Estimates, from a fitted model

For each compound: ML-estimated linear thermal expansion coefficient [10⁻⁶ K⁻¹]; ML-estimated bulk modulus [GPa]; ML-estimated melting point [K]
Be2GeSe4 = 10 54 1342
Tl4SiC4 = 14 50 814
BaGeN2 = 9 100 1734
Ni0.71Zn0.29O = 11 190 1909
Ti4In3Fe6 = 13 140 1465
NaAlGeO4 = 10 57 1458
HgWSe3 = 15 36 992
Fe1.7Mn0.3O0.658C0.262 = 13 160 1450
Fe3Cu = 13 130 1343
V2.3Zr2.7Ge3 = 9 130 2179
orthorhombic GePd2O4 (space group Pnma) = 7.7 110 1417
LaCuP2 = 13 100 1530
Be2(NTe3)(TeH)·H2Te = 21 20 741
HfZrInC = 7.9 140 2317
Ca2Ti2CrNiO10 = 10 120 1661
Cs4SrO3 = 24 25 983
cubic TiNiF6 (space group Pm-3m) = 10 41 1172
Ga2MoO6 = 9 180 1488
La0.54Fe1.46O3 = 10 150 1774
Dy0.25Lu0.75TaO4 = 9 170 2158
LaCr0.22Mg0.78O3 = 11 140 2032
Dy0.06Sc1.94O3 = 9 190 2604
Cd2Si = 16 63 854
As1.94P0.06Se3 = 23 19 633
MgNb2Ga6Rh = 12 120 1384
tetragonal Yb2MgSi2 (space group P4/mbm) = 14 75 1611
GdZnPO5 = 9 110 1602
Al6As = 15 75 908
Ni0.4Mn0.6Ge2.33 = 16 110 962
BaSm2O4 = 12 110 2338
In13As2 = 23 42 427
Ta0.97Nb0.03C0.98 = 6.9 340 4051